Within ML-r2SCAN+rVV10, a pair of Na_K and K_Na antisite defects in BiNa<sub>2</sub>K [Fm-3m, no. 225] (charge: 0) is found to have a formation energy of a close antisite pair of 0.17 eV. A pair of Te_Tm and Tm_Te antisite defects in Tm<sub>4</sub>Te<sub>4</sub>O<sub>26</sub>S<sub>4</sub> [P-1, no. 2] (charge: 0) was studied in ML-DFT-r2SCAN, where its formation energy of a close antisite pair equals 2.16 eV. Within ML-r2SCAN+rVV10, a pair of C_N and N_C antisite defects in C<sub>4</sub>H<sub>14</sub>I<sub>6</sub>N<sub>2</sub>Pb [P2<sub>1</sub>/c, no. 14] (charge: 0) is found to have a formation energy of a close antisite pair of 1.74 eV. Within ML-r2SCAN+rVV10, a pair of Sr_Mg and Mg_Sr antisite defects in Cd<sub>12</sub>Mg<sub>5</sub>Sr<sub>7</sub>As<sub>16</sub> [Cm, no. 8] (charge: 0) is found to have a formation energy of a close antisite pair of 1.50 eV. A pair of S_Zr and Zr_S antisite defects in Zr<sub>2</sub>S<sub>3</sub> [R-3, no. 148] (charge: 0) was studied in ML-r2SCAN+rVV10, where its formation energy of a close antisite pair equals 7.10 eV. A pair of N_Pr and Pr_N antisite defects in Al<sub>2</sub>PrN<sub>3</sub> [Cmc2<sub>1</sub>, no. 36] (charge: 0) was studied in ML-DFT-r2SCAN, where its formation energy of a close antisite pair equals 9.61 eV. A pair of Mg_Ni and Ni_Mg antisite defects in Ni<sub>7</sub>MgO<sub>12</sub> [Im-3, no. 204] (charge: 0) was studied in ML-r2SCAN+U, where its formation energy of a close antisite pair equals 0.44 eV. Within ML-DFT-r2SCAN, a pair of As_Pd and Pd_As antisite defects in PdAsS [P2<sub>1</sub>3, no. 198] (charge: 0) is found to have a formation energy of a close antisite pair of 2.37 eV. A pair of Sb_Zr and Zr_Sb antisite defects in Zr<sub>4</sub>SiSb<sub>2</sub> [I4/mcm, no. 140] (charge: 0) was studied in ML-DFT-r2SCAN, where its formation energy of a close antisite pair equals 3.86 eV. Within ML-DFT-r2SCAN, Fe and In on each other's sites in Fe3In2 [P-3m1] (charge: 0) is found to have a formation energy of a close antisite pair of 1.16 eV. Within ML-DFT-r2SCAN, a pair of Ga_B and B_Ga antisite defects in B<sub>3</sub>Ga<sub>5</sub>O<sub>12</sub> [Ia-3d, no. 230] (charge: 0) is found to have a formation energy of a close antisite pair of 1.97 eV. Within ML-DFT-r2SCAN, a pair of In_Zr and Zr_In antisite defects in InZr<sub>2</sub>C [P6<sub>3</sub>/mmc, no. 194] (charge: 0) is found to have a formation energy of a close antisite pair of 4.83 eV. Within ML-DFT-r2SCAN, a pair of Ge_Ni and Ni_Ge antisite defects in Ga<sub>2</sub>Ni<sub>2</sub>Ge [R3m, no. 160] (charge: 0) is found to have a formation energy of a close antisite pair of 1.63 eV. A pair of Cd_Zn and Zn_Cd antisite defects in ordered Cd<sub>0.5</sub>Zn<sub>0.5</sub>Te [R3m, no. 160] (charge: 0) was studied in ML-r2SCAN+rVV10, where its formation energy of a close antisite pair equals -0.11 eV. Within ML-DFT-r2SCAN, a pair of Ir_Sn and Sn_Ir antisite defects in Sn<sub>2</sub>Ir<sub>2</sub>Ti [P2<sub>1</sub>/c, no. 14] (charge: 0) is found to have a formation energy of a close antisite pair of 2.91 eV. A pair of Si_Tc and Tc_Si antisite defects in TcSiS<sub>4</sub> [Amm2, no. 38] (charge: 0) was studied in ML-r2SCAN+rVV10, where its formation energy of a close antisite pair equals 2.76 eV.